Estimates, from a fitted model

# ML-estimated bulk modulus B [GPa]
EuMn2: 51
ZnEu2Se4: 57
CrSnTe3: 33.2
ZrSnO4: 199
ZrN2: 285
Ho0.05Tb0.95Ni0.74Bi1.9: 76
CeTe4: 41.1
TaNi4: 222